Machine-learning estimates, not calculations

* rock-salt MgO, B_Mg-Cu_i complex: ML-predicted HSE06 association energy for B_Mg(+1) + Cu_i(+1) → B_Mg–Cu_i(+2) 0.96 eV
* c-Si, C on Si's site next to interstitial Mn: ML-HSE06 pair binding energy (C_Si(0) + Mn_i(+2) → C_Si–Mn_i(+2)) -0.09 eV